Estimates, from a fitted model

For each compound: ML-estimated enthalpy of formation ΔH_f [eV/atom]; ML-estimated Debye temperature [K]; ML-estimated highest phonon frequency [cm⁻¹]; ML-estimated volume per atom [Å³]
YbKO₂, -3.01, 372, 506, 15.3
BaCo, 0.10, 127, 263, 34
CoBr₃ (cobalt(III) bromide), -0.59, 147, 276, 26
RhBr₃ (rhodium tribromide), -0.59, 164, 247, 26
Rb₂NaLaCl₆ (#225), -2.44, 189, 261, 32
Ga₄CO₄, -1.72, 450, 878, 13.9
AlNi₂Te (#225), -0.44, 226, 302, 15.2
Ta₂Ir, -0.43, 285, 242, 16.7
NdLa₂, -0.05, 149, 124, 36
Dy6Ni3Br2O17, -2.47, 391, 696, 12.3
Li₉N₀.₇S₃.₃, -1.23, 584, 546, 13.5
Cs5P3Cl2O17, -1.78, 204, 1281, 19.0
SmIr₁.₉₅Si₀.₀₅, -0.70, 251, 250, 17.9
NaCeH₄, -0.54, 368, 1414, 12.6
DyCu3S3 (R-3), -1.04, 283, 325, 17.7
K2H2Cl2O9, -0.79, 277, 1950, 13.9
GeAu₃, 0.01, 146, 161, 17.0
NbAl₁.₈₆Cu₀.₁₄ (#194), -0.42, 510, 432, 16.0
Ga6Cd7, -0.01, 189, 169, 20
As₃S₈, -0.13, 195, 469, 25
Rb₂Ag₃, 0.03, 124, 149, 34
BaAlF6 (R-3m), -3.76, 335, 617, 13.0
HoIO, -3.01, 203, 506, 23
InAgSe₂O₈, -0.96, 278, 951, 14.1